To the reader: each result here is what a machine-learned model estimates the named functional would give, not a calculation or measurement. Some random noise has been added.

System: the Ga-Mn pair ($\mathrm{Ga_{Ge}}$–$\mathrm{Mn_{Si}}$) in zincblende GeSi (an ordered alloy); functional: ML-estimated HSE06; binding energy (positive = bound) for neutral pair from neutral constituents: 0.2 eV.
What does ML-estimated r²SCAN give for the impurity-modified work of separation of the interface between In (101) and aluminium diboride-type MgB2 (10-11) containing N impurities at 8.9e14 cm⁻² (remark: not checked against measurements)? about 0.1 J m⁻².
With exchange and correlation described by ML-estimated HSE06, the binding energy (positive if they attract) (between neutral defects) for an O(i)-Li(Ge) pair in zinc-blende Si0.5Ge0.5 (an ordered alloy) is 2.1 eV.
The ML-estimated HSE06 data give the binding energy E_b (> 0 is attractive) for neutral pair from neutral constituents for the Ni_Ga–As_Ga center in monoclinic Ga₂O₃ as 0.59 eV.
Entry for an interface holding 2.57 ML of Cl between Bi (0001) and anti-anatase-type Mo2N (100) (remark: not checked against measurements): ML-estimated r²SCAN relaxed separation work = about 1.1 J m⁻².
The ML-estimated r2SCAN+rVV10 relaxed separation work (lower of the values for leaving the impurity on the film or on the substrate) for Cu (111) deposited over an amount of Mg equivalent to 2/3 ML on MnP-type NiSi (011) (remark: this method has passed no lab check, and failed one on pairs that react) is about 2.59 J m⁻².
The ML-estimated r²SCAN number for the interface segregation energy (referenced to the dopant inside the semiconductor, negative if the best interface site attracts it) of the C-on-Si substitution at an interface site in the Y3Ge5/Si (111) stack (remark: an idealized interface) is about 0.4 eV.
Checked the ML-estimated r2SCAN+rVV10 interfacial work of separation for an interface holding 1.2e15 atoms/cm² of H between Ru (0001) and rutile-type OsO2 (110) (remark: this method has passed no lab check, and failed one on pairs that react) and got 1.77 J m⁻².
The entry for a substitutional Si impurity at the Se site neighboring the Se vacancy in 2H-tungsten(IV) selenide (P6₃/mmc) records the ML-estimated HSE06 binding energy (positive if they attract) (between neutral defects) as 0.2 eV.
If ML-estimated HSE06 is used for the Na_i defect attached to a monovacancy with two Sn substituted in its first shell in diamond cubic Si (Fd-3m, no. 227), the resulting sequential binding energy (energy with which the preformed neutral cluster holds one further neutral interstitial) is about 1.84 eV.
For the E_bind for neutral pair from neutral constituents (energy cost of separating the pair) of Sb on W's site next to interstitial Fe in 2H-WSe2 (P63/mmc), ML-estimated HSE06 yields 1.8 eV.
The ML-estimated HSE06 prediction for the interstitial detachment energy (cost of moving the added interstitial far from the cluster, all species neutral) of a single Hf interstitial bound to a complex of one vacancy and four P on adjoining lattice sites in silicon-I is 2.4 eV.
For reference, the ML-estimated HSE06 pairing energy (neutral defects, positive if bound) for a pair made of a substitutional vanadium atom and a substitutional yttrium atom in diamond cubic Si is 3.4 eV.
In the case of a substitutional Pd atom next to a substitutional Sb atom in α-germanium, the pairing energy for neutral pair from neutral constituents (positive means attraction) from ML-estimated HSE06 is about 0.95 eV.
In the ML-estimated r2SCAN+rVV10 description of an overlayer of In (101) on ZrO2 (001) (tetragonal zirconia type) with F at 4.8 atoms per nm² at the buried interface (remark: this method failed a lab check: a work of adhesion's change between two substrates), the separation energy per unit area (after relaxation, impurity kept on the side that minimizes the energy) is 1.3 J m⁻².
Within ML-estimated HSE06, the neutral complex binding energy for one O atom in place of a host Mo atom as a nearest neighbour of H at a site normally held by Mo in 1L-MoTe2 comes to 1.1 eV.
